Estimates, from a fitted model

compound | ML-estimated elastic stiffness constant C12 [GPa]
DyIr4Cr2Ge6 [P6/mmm] = 109
VB₁₂ = 119
OsTa₃ = 152
CoF₁₂K₃RbZn₃ = 42.2
Tm₀.₁₉₂Y₀.₇₆₈Te = 19.5
CrNbW = 196
CIr2PrSi2 = 145
Al₂Pb = 42.1
Ni₅Ir [P6̄2m, no. 189] = 183
Al₀.₈Co₆.₁₃₀₄Au₀.₁₈₉₆W₀.₈₈ = 166
H2Zn = 19.6
GaNO₄ = 18.6
Lu3Mn3Al2Si0.85Ge0.15 [P-62m] = 42.1
BaCsF₃ = 23.2
PbSr0.283Nb0.567Hf0.09Ti0.06O3 = 57
MnTeCu2 = 71
Ga₂Mg₂Ni = 49.0
Co₂IrH = 166
CoTe₆As₅ = 25.5
La₂Er₃V₂Mo₃O₁₈ = 97
PtAu4 = 173
Nb10.37Ni2.63 = 139
La0.2Gd0.8 = 24.0
LuCoCdN = 84
V0.53Pt0.47 = 87
CaMo₃ = 93
CrGe₂ = 40.5
MnAlCu1.6Pd0.4 = 99
Nb₀.₆₈Ta₀.₃₂ = 136
NaRb₂BiCl₆ [Fm3̄m, no. 225] = 12.1
Fe0.99Pd0.01 = 135
Fe₂.₅₅NNi₀.₄₅ = 124